Ni vacancy migration in Sc3Ni8Ir in R3m (path: the easiest) was studied in ML-r²SCAN on a learned potential's paths, where its activation energy for migration equals 1.17 eV.

RbNbN2 (101) in I-42d was studied in ML-DFT (r2SCAN), where its specific surface energy equals 1.38 J m-2.

Zr3TiNbS7 in I4 was studied in ML-r²SCAN+rVV10, where its formation energy per atom equals -1.70 eV per atom.

Within ML-r²SCAN+rVV10 with HSE06 band edges, a film of TiAl(101) on wurtzite-type BeO(11−20) is found to have a φ_Bn of 4.72 eV.